Estimates for ideal, clean interfaces

Calculations on InGaAs2(001) [P-4m2] [zincblende (100)]/ZnTe(100) [F-43m] with ML-estimated r2SCAN+rVV10 yield a work of separation of 0.86 J/m². With ML-estimated r2SCAN+rVV10, we obtain for P-62m TaN(10-11) on P63/mcm Ti5Si3(10-10) a work of separation of 4 J/m². With ML-estimated r2SCAN+rVV10, we obtain for P63/mmc C(0001) on Pm-3m TmMg(100) a work of separation of 1.54 J/m². With ML-estimated r2SCAN+rVV10, we obtain for AgAlSe2(101) [I-42d]/SiSe2(010) [Ibam] a work of separation of 0.33 J/m². Calculations on MnAl(001) [P4/mmm]/Al(100) [Fm-3m] with ML-estimated r2SCAN+rVV10 yield a work of separation of 4.3 J/m². With ML-estimated r2SCAN+rVV10, we obtain for P63/mmc Hf(10-10) on P63mc ZnO(10-10) (remark: this method failed a lab check: work of separation) a work of separation of 3.8 J/m². Calculations on P63/mmc Ti3AlC2(0001) on R3m MoS2(0001) with ML-estimated r2SCAN+rVV10 (remark: this method failed a lab check: work of separation) yield a work of separation of 2.89 J/m². Calculations on NbP(001) [I41md]/Ba2OTe(001) [P4/nmm] with ML-estimated r2SCAN+rVV10 (remark: this method failed a lab check: work of separation) yield a work of separation of 1.17 J/m². Calculations on Al(110) [Fm-3m]/YSe(100) [Fm-3m] with ML-estimated r2SCAN+rVV10 yield a work of separation of 1.14 J/m². Calculations on BaNb7O9(001) [P4/mmm]/LiBr(100) [Fm-3m] with ML-estimated r2SCAN+rVV10 (remark: this method failed a lab check: work of separation) yield a work of separation of 0.6 J/m². With ML-estimated r2SCAN+rVV10, we obtain for BaNbO3(110) [Pm-3m]/YPt3(110) [Pm-3m] a work of separation of 2.82 J/m². With ML-estimated r2SCAN+rVV10, we obtain for Ta2B(001) [I4/mcm]/Na(100) [Im-3m] a work of separation of 1.33 J/m².